{"formula": "amorphous Ag–Sb–Se (18 at.% Ag, 32 at.% Sb and 50 at.% Se)", "xc": "ML-DFT-r2SCAN", "remark": "a learned potential made the glass", "ε(0)": 27.4}
{"formula": "Pnma LaYO3(110) on Pa-3 RuS2(100)", "xc": "ML-r2SCAN+rVV10", "remark": "this method failed a lab check", "work of separation (WoS) [J/m^2]": 1.06}
{"formula": "intermetallic Bi₄AuMn₇", "sg": "C2/m", "xc": "ML-r2SCAN+rVV10", "formation energy per atom [eV per atom]": -0.02}
{"formula": "Sr₂Ge₃O₈", "sg": "C2/m", "xc": "ML-DFT-r2SCAN", "optical dielectric constant calculated with r2SCAN": 3.42}
{"formula": "Os(0001) on MgAl2O4(001) (spinel structure)", "xc": "ML-r2SCAN+rVV10", "remark": "this method failed a lab check", "interfacial cleavage energy [J/m^2]": 0.87}
{"formula": "Cu(111)/ML WSSe (Se side down)", "xc": "ML-r2SCAN+rVV10", "W_ad (unrelaxed) [J/m^2]": 0.73}
{"formula": "amorphous Ni22B49Si29", "xc": "ML-DFT-r2SCAN", "remark": "a learned potential made the glass", "mass density [g/cc]": 4.91}
{"formula": "interface of Si₀.₇₈₁₂₅Ge₀.₂₁₈₇₅ with Al₀.₅Ga₀.₅As on a (001) InP substrate", "xc": "ML-HSE06+SOC", "remark": "this method failed a lab check", "electron barrier from Si₀.₇₈₁₂₅Ge₀.₂₁₈₇₅ into Al₀.₅Ga₀.₅As [eV]": 0.75}